ordered Sr0.25Ca0.75Se in P4/mmm was studied in ML-r2SCAN+rVV10, where its effective mass of holes equals 0.75 m_0.

Within ML-r2SCAN+rVV10, Ca5PtBi2 in Pnma is found to have an effective mass of holes of 0.90 m_0.